ML-DD-RSH-CAM gives Sn incorporated on the As sublattice (SnAs) in PtSi₂As₄ [No. 12] (remark: further charges may be stable) a transition level ε(0/+) measured from the VBM of 0.0 eV.
ML-r2SCAN+rVV10 with HSE06 band edges gives In on Cu's site in CuHg2InSe4 [I-4] (remark: further charges may be stable) a transition level ε(0/+) measured from the VBM of 0.3 eV.
ML-DD-RSH-CAM gives Si on Te's site in LiYTeS [P3m1] (remark: further charges may be stable) a transition level ε(0/+) measured from the VBM of 1.3 eV.
ML-DFT-HSE06 predicts that Pr on Ba's site in Ba2ZrO4 [I4/mmm] (remark: further charges may be stable; 4f levels left out) has a transition level ε(0/+) measured from the VBM of 4.7 eV.